Output of a DFT surrogate for materials that may not exist.

At the ML-r2SCAN+U level, LaCe2Au3S3O3 (space group Cmme, No. 67) (remark: without LO-TO splitting) shows a highest Γ-point phonon frequency of 511 cm⁻¹.
At the ML-r²SCAN level, the (10-10) facet of VGaGeC (space group P-3m1, No. 164) shows a specific surface energy of 1.2 J/m2.
According to ML-r2SCAN+rVV10, Mo(110) on O-ended PdCoO2(0001) (delafossite structure) (remark: this method failed a lab check) has a W_sep of 4.4 J/m2.
According to ML-r²SCAN, YRhPdGa2 (space group P4/nmm) has an incompressibility of 128 GPa.